Machine-learning estimates, not calculations

Q: What does ML-estimated r2SCAN+rVV10 give for I4/mcm Ba3SiO5(112) on R-3c GaF3(01-12)?
A: The interfacial work of separation is 0.5 J/m².

Task: estimate the ML-estimated r2SCAN+rVV10 result for cubic Si(100) with a tetragonal W2B(001) overlayer (remark: this method failed a lab check: work of separation).
Answer: interfacial work of separation 4.5 J/m²

Q: What does ML-estimated r2SCAN+rVV10 give for Fe(110) on ZrO2(110) (polar orthorhombic hafnia structure) (remark: this method failed a lab check: a work of adhesion's change between two substrates)?
A: The interfacial work of separation is 2.1 J/m².

Task: estimate the ML-estimated r2SCAN+rVV10 result for tetragonal Cu2ZnGeS4(001) with a CdSb-type ZnAs(100) overlayer.
Answer: interfacial work of separation 0.7 J/m²